Properties predicted by machine learning for materials that may not exist (not first-principles results)

1. PdCu6Ag [P4/mmm]: ML-r²SCAN plasma frequency ωp 6.92 eV
2. Y4Cu2AuAs8 [I-42m], (101) surface: ML-r²SCAN r²SCAN adsorption energy of H2O -0.96 eV
3. Cmcm CsCuO(110) covered by I4/mmm La2BiO2(101): ML-r2SCAN+rVV10 with HSE06 band edges (remark: this method failed a lab check) Schottky barrier height for electrons 0.56 eV
4. amorphous Si0.45Mg0.34P0.21O1.77: ML-r2SCAN with HSE06's shift (remark: a learned potential made the glass; this method failed a lab check) estimated Tauc bandgap Eg 6.68 eV
5. amorphous La42Zr32Al26 oxide: ML-r²SCAN (remark: a learned potential made the glass) static dielectric constant 20.8
6. VCoRuIr [Pmmm], (112) surface: ML-r²SCAN E_vac − EF 4.93 eV
7. Cmc2_1 BaMgF4(010) with an I4/mmm Ba2ZrO4(001) overlayer: ML-r2SCAN+rVV10 with HSE06 band edges valence band step from BaMgF4 to Ba2ZrO4 4.37 eV
8. Zr3W4N12 [P4/nbm], Zr_W defect: ML-r2SCAN with HSE06 band edges (remark: further charges may be stable) (-/0) defect level above the top of the valence band 0.45 eV
9. MgAu7 [Fm-3m]: ML-r²SCAN modulus of rigidity 21.1 GPa
10. amorphous Al2Sr2O5/InP: ML-r2SCAN with hybrid band edges (remark: a learned potential made the glass; this method failed a lab check) conduction-edge offset (Al2Sr2O5 relative to InP) 2.53 eV
11. bcc Nb, dilute Mo dopant: ML-r²SCAN heat of solution ΔH_sol from the pure element -0.27 eV
12. NaY3N3 [P4/mmm]: ML-r²SCAN modulus of rigidity 61 GPa
13. La4Rh3 on AlN(000-1): ML-r2SCAN with HSE06 band edges (remark: this method failed a lab check) Schottky barrier height for electrons 2.76 eV
14. C19I15NO3Se [P-1]: ML-r2SCAN+rVV10 valence-band hole effective mass 2.88 m0
15. interface of KTa0.5Sb0.5O3 with LaAl0.75Lu0.25O3 on a (001) SrTiO3 substrate: an ML model of a dielectric-dependent hybrid with spin–orbit coupling (remark: this method failed a lab check) conduction band step from KTa0.5Sb0.5O3 to LaAl0.75Lu0.25O3 1.34 eV
16. amorphous Te0.37Si0.3Ag0.22Ge0.11: ML-r²SCAN (remark: a learned potential made the glass) static dielectric constant 22.3